Estimated by a model fitted to DFT

{"formula": "zinc-blende InP", "case": "Ge on In's site next to interstitial H", "xc": "estimated HSE06", "remark": "shallow levels aren't counted", "transition level above valence band (+2/0) [eV]": 0.75}
{"formula": "anatase TiO2", "case": "first-neighbour pair formed by C substituting for O and the V_Ti defect", "xc": "ML-predicted HSE06", "remark": "shallow levels aren't counted", "ε(+4/+2) − E_V [eV]": 1.54}
{"formula": "germanium", "case": "extra, interstitial N atom beside a C atom occupying a Ge site", "xc": "surrogate HSE06", "remark": "shallow levels aren't counted", "thermodynamic charge transition level (+1/0) from the valence band [eV]": 0.23}
{"formula": "monoclinic HfO2", "case": "extra, interstitial F atom beside La in place of one Hf atom", "xc": "surrogate HSE06", "remark": "shallow levels aren't counted", "(+1/0) level measured from the valence band maximum [eV]": 0.41}
{"formula": "α-Al2O3", "sg": "R-3c", "case": "Sn in place of one Al atom beside Si in place of one Al atom", "xc": "ML-HSE06", "remark": "shallow levels aren't counted", "thermodynamic charge transition level (-2/-4) from the valence band [eV]": 8.09}
{"formula": "zinc-blende SiGe", "case": "single Na atom replacing Si and the Sb_Ge substitutional defect on neighbouring sites, an ordered alloy", "xc": "surrogate HSE06", "remark": "shallow levels aren't counted", "transition level for 0/-1 relative to the VBM [eV]": 0.45}
{"formula": "Si", "sg": "Fd-3m", "case": "Cr atom at an interstitial site with charge +1, diamond-cubic", "xc": "ML-estimated r2SCAN", "migration barrier [eV]": 0.79}
{"formula": "zinc-blende ZnS", "case": "B in place of one Zn atom next to B replacing a Zn atom", "xc": "surrogate HSE06", "remark": "shallow levels aren't counted", "ε(+2/0) above the valence band maximum [eV]": 2.45}
{"formula": "β-Ga2O3", "case": "complex of oxygen substituting for gallium and scandium at a gallium site", "xc": "ML-predicted HSE06", "remark": "shallow levels aren't counted", "transition level for +1/0 relative to the VBM [eV]": 2.38}
{"formula": "HfZrO4", "sg": "Pc", "case": "single Ge atom replacing Zr and Mg occupying one Zr site side by side, an ordered alloy", "xc": "surrogate HSE06", "remark": "shallow levels aren't counted", "distance of the -2/-4 level below the conduction band [eV]": 1.15}
{"formula": "ordered crystalline InGaZnO₄", "sg": "#10", "case": "interstitial vanadium diffusion, q = +3", "xc": "ML-r²SCAN", "migration barrier [eV]": 1.14}
{"formula": "wurtzite GaN", "sg": "P63mc", "case": "Be atom at an interstitial site next to an extra, interstitial H atom", "xc": "ML-predicted HSE06", "binding energy, neutral complex from neutral partners [eV]": 2.79}
{"formula": "monoclinic ZrO2", "case": "As in place of one O atom next to substitutional Ti on the Zr sublattice", "xc": "ML-predicted HSE06", "binding energy (positive if they attract) (As_O(-1) + Ti_Zr(-1) → As_O–Ti_Zr(-2)) [eV]": 0.22}
{"formula": "Cu2O", "sg": "Pn-3m", "case": "N on O's site next to Si on Cu's site", "xc": "estimated HSE06", "remark": "shallow levels aren't counted", "+1/0 level, VBM-referenced [eV]": 0.1}
{"formula": "4H-SiC", "sg": "P63mc", "case": "first-neighbour pair formed by the Cl interstitial and P on the Si sublattice", "xc": "ML-estimated HSE06", "binding energy with pair and constituents neutral [eV]": 2.15}
{"formula": "litharge-type SnO", "case": "B substituting for Sn adjacent to an interstitial H atom", "xc": "ML-HSE06", "remark": "shallow levels aren't counted", "+2/0 level relative to the VBM [eV]": 0.05}